Estimates from a network trained on simulations (not calculations)

Formula & Symmetry & Functional & r2SCAN E$_g$ w/ SOC [eV] \\
\hline
cesium thallium lead chloride Cs$_2$Tl$_2$PbCl$_6$ & P2$_1$/c, no. 14 & ML-r²SCAN with spin–orbit coupling & 2.8 \\
C6H10Sb8O8Cd3 & P21/c & ML-r²SCAN with spin–orbit coupling & 1.8 \\
Al$_2$CuAgSe$_2$S$_2$ & P$\bar{1}$, no. 2 & ML-r²SCAN with spin–orbit coupling & 1.7 \\
Cu2MgZrSe4 & I-42m & ML-r²SCAN with spin–orbit coupling & 1.2 \\
LiTl(NO3)2 & C2/c & ML-r²SCAN with spin–orbit coupling & 3.5 \\
strontium aluminum selenide Sr$_3$Al$_2$Se$_6$ & R3, no. 146 & ML-r²SCAN with spin–orbit coupling & 3.0 \\
C$_{15}$H$_{18}$SBrO$_2$ & P$\bar{1}$, no. 2 & ML-r²SCAN with spin–orbit coupling & 2.5 \\
gallium rhodium oxide GaRhO$_3$ & P6$_3$/mmc, no. 194 & ML-r²SCAN with spin–orbit coupling & 1.8 \\